Machine-learning estimates, not calculations

rhombohedral YI<sub>3</sub> (0001) on a wurtz-stannite Cu<sub>2</sub>HgSiS<sub>4</sub> (010) substrate was studied in ML-predicted r2SCAN+rVV10, where its work of separation W<sub>sep</sub> equals 0.23 J m⁻².
cubic MgAu (110) on a rhombohedral MgAl<sub>2</sub>Se<sub>4</sub> (0001) substrate was studied in ML-predicted r2SCAN+rVV10 (remark: this method failed a lab check: work of separation), where its work of separation W<sub>sep</sub> equals 0.36 J m⁻².
Within ML-predicted r2SCAN+rVV10, orthorhombic YGe (111) on an AlB2-type YbSi<sub>2</sub> (11-21) substrate is found to have a work of separation W<sub>sep</sub> of 2.17 J m⁻².
Within ML-predicted r2SCAN+rVV10, tetragonal MoO<sub>2</sub> (100) on a cubic LuMg (110) substrate is found to have a work of separation W<sub>sep</sub> of 3.12 J m⁻².